{"formula": "Au2 Se2 Y3", "sg": "C2/m", "xc": "ML-r²SCAN+rVV10", "plasma frequency [eV]": 3.21}
{"formula": "Ge3 Sr2", "sg": "P4_12_12", "xc": "ML-r²SCAN", "r2SCAN plasma frequency [eV]": 1.77}
{"formula": "Be1 Fe6 N2", "sg": "I4/mmm", "xc": "ML-r²SCAN+rVV10", "plasma frequency [eV]": 2.91}
{"formula": "Cu3 Ta1", "sg": "R-3m", "xc": "ML-r²SCAN", "plasma frequency [eV]": 5.29}
{"formula": "Fe1 Ni38 Rh2 Si28", "sg": "P4/mmm", "xc": "ML-r²SCAN", "plasma frequency [eV]": 2.95}
{"formula": "Ga6 Mg1 Nb1 Rh2 Ru2", "sg": "P4/mmm", "xc": "ML-r²SCAN", "plasma frequency [eV]": 4.13}
{"formula": "Cr2 Ir3 Ti1", "sg": "Imm2", "xc": "ML-r²SCAN", "plasma frequency [eV]": 2.84}
{"formula": "Ga6 In2 Mg1", "sg": "R-3c", "xc": "ML-r²SCAN", "plasma frequency [eV]": 6.81}
{"formula": "Bi1 Ni2 Se3", "sg": "P-3m1", "xc": "ML-r²SCAN, from the Fermi surface", "mean plasma energy ħω_p [eV]": 3.31}
{"formula": "Be2 Ir1", "sg": "I4mm", "xc": "ML-r²SCAN", "plasma frequency [eV]": 5.37}
{"formula": "ordered SiSe0.5S0.5", "sg": "P2_1/m", "xc": "ML-r²SCAN+rVV10", "plasma frequency [eV]": 1.09}
{"formula": "CaYMg6", "sg": "Amm2", "xc": "ML-r²SCAN", "plasma frequency [eV]": 4.08}
{"formula": "La1 Mn1 Ru1", "sg": "Imma", "xc": "ML-r²SCAN", "plasma frequency [eV]": 3.05}
{"formula": "Sc5Pt6Al", "sg": "Immm", "xc": "ML-r²SCAN", "plasma frequency [eV]": 5.25}
{"formula": "In3 La2 Ru2 Sc3", "sg": "Pmm2", "xc": "ML-r²SCAN", "plasma frequency [eV]": 2.81}
{"formula": "Bi1 Ga7", "sg": "Fm-3m", "xc": "ML-r²SCAN", "plasma frequency [eV]": 8.75}